Learned estimates of DFT results for known or invented materials (not simulated directly):

Calculations on Na5LiIn2B4O12 (P-1) with ML-r2SCAN yield a Fröhlich polaron constant α of conduction electrons of 2.93.
With ML-r2SCAN, we obtain for Mg8Bi8Se15S5 (P-1, no. 2) a Fröhlich polaron constant α of conduction electrons of 1.33.